Surrogate-model predictions

Fm-3m NiSi2(111) on I4/mmm Ca4P2O(001) by ML-estimated r2SCAN+rVV10 (remark: this method failed a lab check: work of separation) -> W_sep 1.03 J/m²
hexagonal Re(0001) on a monoclinic Hf₂Te(001) substrate by ML-estimated r2SCAN+rVV10 -> W_sep 2.44 J/m²
I4/mmm Pt2Si(112) on P6/mmm TiB2(0001) by ML-estimated r2SCAN+rVV10 -> W_sep 5.03 J/m²
cubic CrN(100) on a half-Heusler VFeSb(100) substrate by ML-estimated r2SCAN+rVV10 -> W_sep 1.88 J/m²
orthorhombic Ta₅B₆(010) on a cubic ZnS(110) substrate by ML-estimated r2SCAN+rVV10 (remark: this method failed a lab check: work of separation) -> W_sep 1.24 J/m²
hexagonal Hf(101̄1) on a cubic LaPt₂(110) substrate by ML-estimated r2SCAN+rVV10 -> W_sep 3.95 J/m²
FeB-structured ZrSi(111) covered by Ce(111) by ML-estimated r2SCAN+rVV10 (remark: this method has passed no lab check, and failed one on pairs that react) -> W_sep 2.61 J/m²
bcc Li(111) on a tetragonal Nb₃B₂(110) substrate by ML-estimated r2SCAN+rVV10 -> W_sep 2.73 J/m²
body-centered tetragonal In(101) on a cubic CaO(100) substrate by ML-estimated r2SCAN+rVV10 (remark: this method failed a lab check: work of separation) -> W_sep 0.6 J/m²
tetragonal CuAu(110) on a tetragonal Nb₂₁S₈(100) substrate by ML-estimated r2SCAN+rVV10 -> W_sep 2.8 J/m²
cubic DyH₂(110) on a monoclinic BaBiO₃(101̄) substrate by ML-estimated r2SCAN+rVV10 (remark: this method failed a lab check: work of separation) -> W_sep 2.83 J/m²
tetragonal Ba₂HfS₄(001) on a hexagonal SrIn₂P₂(0001) substrate by ML-estimated r2SCAN+rVV10 -> W_sep 0.88 J/m²